{"formula": "Ag(111)/SrSnO₃(001) interface", "xc": "ML-r2SCAN+rVV10 with HSE06 band edges", "Schottky barrier to the conduction band [eV]": 0.4}
{"formula": "CuZn(110)/Y₂Si₂O₇(110) interface", "xc": "ML-r2SCAN+rVV10 with HSE06 band edges", "Schottky barrier to the conduction band [eV]": 2.5}